Output of a DFT surrogate for known or invented materials:

We ran ML-DFT (r2SCAN) on LaYAl2O6 (R-3) and found that its birefringence is 0.042.
When Cu5N2O10 (P21/c) is calculated with ML-hybrid DFT (HSE06), the birefringence is 0.138.
We ran ML-DFT (r2SCAN) on Li12Sb2PtSe4 (P-1) and found that its birefringence is 0.270.
When SrCaCu2As4O14 (P2_1/c) is calculated with ML-hybrid DFT (HSE06), the birefringence is 0.053.
When Sb2SiO4 (Pnma) is calculated with ML-hybrid DFT (HSE06), the birefringence is 0.223.
When MnRuF6 (R-3) is calculated with ML-hybrid DFT (HSE06), the birefringence is 0.033.
We ran ML-DFT (r2SCAN) on Cs2UO4 (Pbam) and found that its birefringence is 0.161.
When SnF4 (P2/c) is calculated with ML-r²SCAN+rVV10 and HSE06, the birefringence is 0.034.
When Ba10In3Fe3Bi2O16 (Imma) is calculated with ML-DFT (r2SCAN), the birefringence is 0.129.
When SrFeSn2F8 (P-1) is calculated with ML-hybrid DFT (HSE06), the birefringence is 0.080.
When Ra2InSbO6 (C2/m) is calculated with ML-r²SCANh, of the electrons alone, at long wavelengths, the birefringence is 0.013.
We ran ML-hybrid DFT (HSE06) on CaSb2Te4 (R-3m) and found that its birefringence is 0.901.
When Ra3Pr3Nb2GaO14 (Pnma) is calculated with ML-r²SCAN, of the electrons alone, at long wavelengths, the birefringence is 0.029.
We ran ML-HSE06, on the structure from r²SCAN+U, of the electrons alone, at long wavelengths on ScSbO3 (Pnma) and found that its birefringence is 0.080.
We ran ML-DFT (r2SCAN) on CaMg2P2 (P-3m1) and found that its birefringence is 0.053.
When Ba7Ca2Ti5O20 (R-3m) is calculated with ML-hybrid DFT (HSE06), the birefringence is 0.066.